Machine-learning estimates, not calculations

estimated r2SCAN+rVV10 gives a film of CrB4(001) on Nb2AlC(0001) a work of separation of 5.3 J/m².
estimated r2SCAN+rVV10 predicts that a film of SiC2N4(100) on Hg3S2Cl2(100) has a work of separation of 0.4 J/m².
estimated r2SCAN+rVV10 gives the Al(111)–HfSi(111) (FeB structure) interface (remark: this method has passed no lab check, and failed one on pairs that react) a work of separation of 2.3 J/m².
estimated r2SCAN+rVV10 gives a film of Lu(0001) on hexagonal MoTe2(0001) (remark: this method failed a lab check: work of separation) a work of separation of 2 J/m².
estimated r2SCAN+rVV10 gives a film of Ru5Si3(110) on ZrRh3(110) a work of separation of 5 J/m².
estimated r2SCAN+rVV10 gives a film of Sr(10-11) on Nb2GaC(0001) a work of separation of 2 J/m².
estimated r2SCAN+rVV10 predicts that a film of NbIr(101) on MgB9N(0001) (remark: this method failed a lab check: work of separation) has a work of separation of 5 J/m².
estimated r2SCAN+rVV10 gives F-43m TiNiSn(100) on P21/c As2Se3(010) a work of separation of 1.5 J/m².